## FrRb3Fe2NiF12 (space group P21)
ML-r2SCAN+U results
ΔE to next VB (same spin): 0.003 eV